Learned estimates of DFT results for known or invented materials (not calculations)

Formula; Method; CBM of the film relative to the substrate [eV]
F-43m BAs(110) on 4H SiC(0001)A; ML-r2SCAN+rVV10 with HSE06 band edges; 0.1